Task: estimate the ML-r2SCAN and r2SCAN+rVV10 result for Tl2BeCl4 (P21/m).
Answer: electronic permittivity 3.63

Task: estimate the ML-r2SCAN meta-GGA result for Pm2Al2Ga3As3O18 (I41md).
Answer: electronic permittivity 3.92

Task: estimate the ML-r2SCAN meta-GGA result for CsLi₂BP₂O₈ (No. 2).
Answer: electronic permittivity 2.44

Q: What does ML-HSE06 hybrid DFT give for In₆Sn₃Se₄S₅ (No. 2)?
A: The electronic permittivity is 11.4.

Task: estimate the ML-r2SCANh result for K3AcU2O9 (P-1).
Answer: electronic permittivity 3.51

Q: What does ML-HSE06, on the structure from r2SCAN+U give for langasite-type Ba₃Fe₃SbSi₂O₁₄?
A: The electronic permittivity is 3.40.

Task: estimate the ML-r2SCAN meta-GGA result for ZnGa₄Si₄S (No. 160).
Answer: electronic permittivity by r2SCAN 11.2

Q: What does ML-r2SCAN meta-GGA give for K₂Mg(NH₂)₄ (No. 2)?
A: The electronic permittivity is 2.52.

Task: estimate the ML-r2SCAN meta-GGA result for MnS₂ (No. 14).
Answer: electronic permittivity 13.6

Q: What does ML-HSE06 hybrid DFT give for BaLa₃Ti₄S₁₂ (No. 1)?
A: The electronic permittivity is 8.0.

Q: What does ML-r2SCAN meta-GGA give for Sr₄Ta₆O₁₉ (No. 197)?
A: The electronic permittivity by r2SCAN is 4.09.

Task: estimate the ML-HSE06 hybrid DFT result for Cs₂AgLuBr₆ (No. 14).
Answer: electronic permittivity 3.29